Estimates for ideal, clean interfaces

Hf (0001) on top of LaPO$_{4}$ (010)
functional: ML-r²SCAN+rVV10
remark: this method failed a lab check: a work of adhesion's change between two substrates
work of separation (WoS): 1 J/m2

cubic ZrB$_{12}$ (111)/tetragonal TiAl$_{3}$ (001) stack
functional: ML-r²SCAN+rVV10
work of interfacial separation: 5.3 J/m2

Fm-3m Ac(110) on Cmce CoGe2(111)
functional: ML-r²SCAN+rVV10
work of interfacial separation: 2.7 J/m2

cubic Ti$_{3}$AlN (100)/cubic YSb (100) stack
functional: ML-r²SCAN+rVV10
work of interfacial separation: 1.5 J/m2